Estimates for ideal, clean interfaces

We ran ML-r2SCAN+rVV10 on ScNi2(100) on a RbTmO2(0001) substrate (remark: this method failed a lab check: work of separation) and found that its work of interfacial separation is 0.41 J/m².

We ran ML-r2SCAN+rVV10 on Pm-3m CoAl(111) on Pm-3m NiAl(111) and found that its work of interfacial separation is 6.07 J/m².

We ran ML-r2SCAN+rVV10 on P-3m1 Nd2O2Se(0001) on Fddd RuAl2(001) and found that its work of interfacial separation is 1.27 J/m².

We ran ML-r2SCAN+rVV10 on PtTe2(0001) on a B(01-12) substrate (remark: this method failed a lab check: work of separation) and found that its work of interfacial separation is 1.98 J/m².

When Ba2ZnN2(110) on a Ba2ZnBi2(110) substrate is calculated with ML-r2SCAN+rVV10, the work of interfacial separation is 0.58 J/m².

When P6/mmm YSi2(10-11) on P63/mmc Zr(10-10) is calculated with ML-r2SCAN+rVV10, the work of interfacial separation is 3.25 J/m².

We ran ML-r2SCAN+rVV10 on TaTe4(100) on a PtSn2(110) substrate and found that its work of interfacial separation is 0.57 J/m².

We ran ML-r2SCAN+rVV10 on PrHg(111) on a TiB2(0001) substrate and found that its work of interfacial separation is 3.56 J/m².

We ran ML-r2SCAN+rVV10 on Pt(001)/B-terminated MoB2(0001) (remark: this method has passed no lab check, and failed one on pairs that react) and found that its work of separation (WoS) is 4.61 J/m².

We ran ML-r2SCAN+rVV10 on Er(10-10) on a CaS(100) substrate (remark: this method failed a lab check: work of separation) and found that its work of interfacial separation is 0.92 J/m².

We ran ML-r2SCAN+rVV10 on ZnSe(110) on a BP(110) substrate and found that its work of interfacial separation is 0.92 J/m².

We ran ML-r2SCAN+rVV10 on Nb3Se4(10-10) on a Sr2ZnN2(110) substrate (remark: this method failed a lab check: work of separation) and found that its work of interfacial separation is 1.61 J/m².

We ran ML-r2SCAN+rVV10 on Fe4N(100) on a TbTe(100) substrate and found that its work of interfacial separation is 2.14 J/m².

We ran ML-r2SCAN+rVV10 on LiCl(100) on a Rb2TeCl6(100) substrate and found that its work of interfacial separation is 0.19 J/m².

When YGa2(0001) on a K2PtCl4(201) substrate is calculated with ML-r2SCAN+rVV10 (remark: this method failed a lab check: work of separation), the work of interfacial separation is 2.13 J/m².

When NbC(100) on a MgAg(100) substrate is calculated with ML-r2SCAN+rVV10, the work of interfacial separation is 2.61 J/m².